Machine-learning estimates, not calculations

{"formula": "3C-carborundum", "case": "Fe(i) diffusion, charge state +3", "xc": "ML-predicted DFT (r2SCAN)", "migration barrier [eV]": 3.05}
{"formula": "θ-aluminium oxide", "case": "Sn(i) diffusion, charge state +2", "xc": "ML-predicted DFT (r2SCAN)", "migration barrier [eV]": 1.19}
{"formula": "zinc-blende ZnSe", "case": "Fe(i) diffusion, charge state +1", "xc": "ML-estimated DFT (r2SCAN)", "migration barrier [eV]": 0.32}
{"formula": "C (carbon)", "sg": "Fd-3m", "case": "substitutional B impurity complexed with the N interstitial", "xc": "ML-estimated hybrid DFT (HSE06)", "binding energy E_b for neutral defects (energy cost of separating the pair) [eV]": 3.34}
{"formula": "m-hafnium dioxide", "case": "Y at the Hf position complexed with the N interstitial", "xc": "estimated hybrid DFT (HSE06)", "remark": "shallow levels aren't counted", "(1+/0) level's depth below the conduction band minimum [eV]": 3.48}
{"formula": "baddeleyite (zirconium oxide)", "case": "Ba at the Zr position complexed with Si at the Zr position", "xc": "ML-estimated hybrid DFT (HSE06)", "binding energy E_b for neutral defects (energy cost of separating the pair) [eV]": 1.8}
{"formula": "cubic zinc telluride", "case": "Al at the Zn position complexed with the Ni interstitial", "xc": "ML-estimated hybrid DFT (HSE06)", "binding energy E_b for Al(Zn)^1+ + Ni(i)^0 → (Al(Zn)-Ni(i))^1+ (energy cost of separating the pair) [eV]": 0.12}
{"formula": "MgO (magnesia)", "sg": "Fm-3m", "case": "I at the O position complexed with Na at the Mg position", "xc": "estimated hybrid DFT (HSE06)", "remark": "shallow levels aren't counted", "(1+/0) level relative to the valence band maximum [eV]": 1.03}
{"formula": "α-quartz silicon dioxide", "sg": "P3221", "case": "Na at the Si position complexed with the Li interstitial", "xc": "ML-hybrid DFT (HSE06)", "remark": "shallow levels aren't counted", "(0/1-) level relative to the valence band maximum [eV]": 2.3}
{"formula": "tetragonal rutile stannic oxide", "case": "C at the O position complexed with the Cu interstitial", "xc": "ML-predicted hybrid DFT (HSE06)", "binding energy E_b for neutral defects (energy cost of separating the pair) [eV]": 2.03}
{"formula": "anatase titania", "case": "Mn(i) diffusion, charge state +2", "xc": "ML-predicted hybrid DFT (HSE06)", "migration barrier [eV]": 0.83}
{"formula": "zinc-blende gallium(III) arsenide", "case": "Y at the Ga position complexed with the vanadium interstitial", "xc": "ML-estimated hybrid DFT (HSE06)", "binding energy E_b for Y(Ga)^0 + vanadium(i)^1+ → (Y(Ga)-vanadium(i))^1+ (energy cost of separating the pair) [eV]": 0.26}
{"formula": "α-quartz germanium oxide", "case": "S(i) diffusion, charge state -2", "xc": "estimated DFT (r2SCAN)", "migration barrier [eV]": 0.46}
{"formula": "diamond-cubic germanium", "case": "substitutional Sb impurity complexed with the N interstitial", "xc": "surrogate hybrid DFT (HSE06)", "binding energy E_b for Sb(Ge)^1+ + N(i)^1- → (Sb(Ge)-N(i))^0 (energy cost of separating the pair) [eV]": 0.57}
{"formula": "diamond-cubic elemental silicon", "case": "diffusion of the F(Si)-Va(Si) complex, charge state -1", "xc": "ML-predicted DFT (r2SCAN)", "migration barrier [eV]": 1.78}
{"formula": "cubic indium sesquioxide", "case": "Si at the In position complexed with Sr at the In position", "xc": "surrogate hybrid DFT (HSE06)", "binding energy E_b for Si(In)^1+ + Sr(In)^1- → (Si(In)-Sr(In))^0 (energy cost of separating the pair) [eV]": 0.79}
{"formula": "zircon-type ZrSiO4", "case": "Sb(i) diffusion, charge state -1", "xc": "ML-estimated DFT (r2SCAN)", "migration barrier [eV]": 0.48}
{"formula": "HfZrO4 (hafnium zirconate)", "sg": "Pc", "case": "Be at the Zr position complexed with W at the Zr position, ordered alloy phase", "xc": "estimated hybrid DFT (HSE06)", "binding energy E_b for Fermi level at the host's own trapped hole's level (energy cost of separating the pair) [eV]": 0.2}
{"formula": "Rh", "sg": "Fm-3m", "case": "As migration by the vacancy mechanism, fcc, on Rh's site, paired with a vacancy of Rh", "xc": "estimated DFT (r2SCAN)", "migration barrier [eV]": 1.42}
{"formula": "beta-Ga2O3", "sg": "C2/m", "case": "interstitial O next to interstitial vanadium (V, which isn't a vacancy)", "xc": "ML-estimated hybrid DFT (HSE06)", "remark": "shallow levels aren't counted", "(0/1-) level relative to the valence band maximum [eV]": 4.09}
{"formula": "zircon-type hafnium orthosilicate", "case": "W(i) diffusion, charge state +1", "xc": "ML-predicted hybrid DFT (HSE06)", "migration barrier [eV]": 1.11}
{"formula": "2H-molybdenum(IV) sulfide", "sg": "P63/mmc", "case": "Be at the Mo position complexed with Si at the S position", "xc": "surrogate hybrid DFT (HSE06)", "remark": "shallow levels aren't counted", "(0/1-) level relative to the valence band maximum [eV]": 0.83}
{"formula": "wurtzite GaN", "sg": "P63mc", "case": "W on Ga's site next to W on Ga's site", "xc": "ML-predicted hybrid DFT (HSE06)", "remark": "shallow levels aren't counted", "(2+/1+) level relative to the valence band maximum [eV]": 2.29}
{"formula": "zinc-blende ZnS", "case": "Pd(i) diffusion, charge state 0", "xc": "surrogate DFT (r2SCAN)", "migration barrier [eV]": 0.59}
{"formula": "zinc-blende SiGe", "sg": "F-43m", "case": "Ga at the Si position complexed with Mg at the Ge position, ordered alloy phase", "xc": "ML-estimated hybrid DFT (HSE06)", "binding energy E_b for neutral defects (energy cost of separating the pair) [eV]": 0.64}
{"formula": "h-BN", "sg": "P63/mmc", "case": "Li on B's site next to Mg on B's site", "xc": "ML-predicted hybrid DFT (HSE06)", "binding energy E_b for Li(B)^0 + Mg(B)^1+ → (Li(B)-Mg(B))^1+ (energy cost of separating the pair) [eV]": 2.77}
{"formula": "rhombohedral perovskite lanthanum aluminum oxide", "case": "Br at the O position complexed with Nb at the La position", "xc": "estimated hybrid DFT (HSE06)", "remark": "shallow levels aren't counted", "(1+/0) level relative to the valence band maximum [eV]": 4.75}
{"formula": "bulk 2H-tungsten(IV) selenide", "case": "Zr(i) diffusion, charge state +2", "xc": "ML-DFT (r2SCAN)", "migration barrier [eV]": 1.69}
{"formula": "wurtzite aluminium nitride", "sg": "P63mc", "case": "As at the N position complexed with a vacant N site", "xc": "ML-hybrid DFT (HSE06)", "binding energy E_b for As(N)^1+ + Va(N)^2+ → (As(N)-Va(N))^3+ (energy cost of separating the pair) [eV]": 0.44}
{"formula": "bromellite (beryllia)", "case": "Se at the O position complexed with the H interstitial", "xc": "estimated hybrid DFT (HSE06)", "binding energy E_b for Se(O)^2+ + H(i)^1+ → (Se(O)-H(i))^3+ (energy cost of separating the pair) [eV]": -1.1}
{"formula": "hexagonal lanthanum(III) oxide", "case": "C at the La position complexed with Cd at the La position", "xc": "ML-predicted hybrid DFT (HSE06)", "remark": "shallow levels aren't counted", "(4-/5-) level relative to the valence band maximum [eV]": 4.5}
{"formula": "wurtzite ZnO", "sg": "P63mc", "case": "C on O's site next to Li on Zn's site", "xc": "surrogate hybrid DFT (HSE06)", "remark": "shallow levels aren't counted", "(1+/0) level relative to the valence band maximum [eV]": 1.58}